Machine-learning estimates, not calculations

Pm-3m Cu3Au(100) on Fm-3m VH2(111)
functional: ML-estimated r2SCAN+rVV10
work of separation: 2.65 J/m²

Im$\bar{3}$m niobium(100) covered by P6$_{3}$/mmc titanium(10$\bar{1}$0)
functional: ML-estimated r2SCAN+rVV10
work of separation: 4.24 J/m²

Pm$\bar{3}$m YbHg(110) covered by Fm$\bar{3}$m aluminum(111)
functional: ML-estimated r2SCAN+rVV10
work of separation: 1.88 J/m²

P6$_{3}$/mmc PtSn(10$\bar{1}$1) covered by Fm$\bar{3}$m lanthanum(110)
functional: ML-estimated r2SCAN+rVV10
work of separation: 3.39 J/m²

R$\bar{3}$ La$_{4}$Ti$_{3}$O$_{12}$(01$\bar{1}$2) covered by Fm$\bar{3}$m iridium(100)
functional: ML-estimated r2SCAN+rVV10
remark: this method failed a lab check: work of separation
work of separation: 1.42 J/m²

P$\bar{6}$m2 molybdenum phosphide (10$\bar{1}$0) covered by I4$_{1}$/amd dimolybdenum nitride (100)
functional: ML-estimated r2SCAN+rVV10
work of separation: 3.15 J/m²

P4/nmm bismuth oxyfluoride (001) covered by Pm$\bar{3}$m LuMg(111)
functional: ML-estimated r2SCAN+rVV10
remark: this method failed a lab check: work of separation
work of separation: 1.44 J/m²

Pnma IrSi(010) on Pnnm InS(101)
functional: ML-estimated r2SCAN+rVV10
remark: this method failed a lab check: work of separation
work of separation: 1.48 J/m²

P42/mnm TiO2(110) on F-43m InSb(110)
functional: ML-estimated r2SCAN+rVV10
work of separation: 0.62 J/m²

P6$_{3}$/mmc molybdenum disulfide (0001) covered by Fm$\bar{3}$m yttrium dodecaboride (111)
functional: ML-estimated r2SCAN+rVV10
remark: this method failed a lab check: work of separation
work of separation: 0.67 J/m²

F$\bar{4}$3m silicon carbide (100) covered by I4/mmm tungsten disilicide (001)
functional: ML-estimated r2SCAN+rVV10
remark: this method failed a lab check: work of separation
work of separation: 3.91 J/m²

F$\bar{4}$3m cadmium selenide (100) covered by P4/mmm titanium aluminide (110)
functional: ML-estimated r2SCAN+rVV10
remark: this method failed a lab check: work of separation
work of separation: 1.74 J/m²

R-3m CsICl2(10-11) on I4/mmm Th2N2Te(103)
functional: ML-estimated r2SCAN+rVV10
work of separation: 1.35 J/m²

Pnma CaSnO3(100) on Pm-3m KMgH3(110)
functional: ML-estimated r2SCAN+rVV10
work of separation: 2.28 J/m²

Fm-3m LaSe(100) on P6/mmm TiB2(10-12)
functional: ML-estimated r2SCAN+rVV10
work of separation: 2.2 J/m²

C2/m zinc pyrovanadate (110) covered by P$\bar{4}$m2 CdZnTe$_{2}$(112) [zincblende (110)]
functional: ML-estimated r2SCAN+rVV10
work of separation: 0.39 J/m²